Machine-learning estimates, not calculations

Within ML-predicted r2SCAN+rVV10, ZrS$_{2}$(0001) covered by Mo$_{5}$Ge$_{3}$(101) (remark: this method failed a lab check: work of separation) is found to have a work of separation W$_{sep}$ of 1.37 J/m^2.

Cu$_{2}$ZnGeSe$_{4}$(101) covered by BaNbO$_{3}$(110) was studied in ML-predicted r2SCAN+rVV10 (remark: this method failed a lab check: work of separation), where its work of separation W$_{sep}$ equals 1.29 J/m^2.

PtSn(10$\bar{1}$0) covered by hexagonal NbN(10$\bar{1}$2) was studied in ML-predicted r2SCAN+rVV10, where its work of separation W$_{sep}$ equals 2.91 J/m^2.

Within ML-predicted r2SCAN+rVV10, PtGe$_{2}$(010) covered by HfMo$_{2}$(100) is found to have a work of separation W$_{sep}$ of 3.69 J/m^2.

Within ML-predicted r2SCAN+rVV10, hexagonal Co(10$\bar{1}$1) covered by BaAg$_{5}$(10$\bar{1}$0) is found to have a work of separation W$_{sep}$ of 2.25 J/m^2.

Al-ended Ta$_{2}$AlC(0001) covered by Rh(111) was studied in ML-predicted r2SCAN+rVV10 (remark: this method has passed no lab check, and failed one on pairs that react), where its work of separation W$_{sep}$ equals 5.15 J/m^2.

CsCl(110) covered by K$_{2}$S$_{3}$(100) was studied in ML-predicted r2SCAN+rVV10, where its work of separation W$_{sep}$ equals 0.31 J/m^2.

Within ML-predicted r2SCAN+rVV10, PtO$_{2}$(100) covered by PbI$_{2}$(0001) [4H polytype] is found to have a work of separation W$_{sep}$ of 0.33 J/m^2.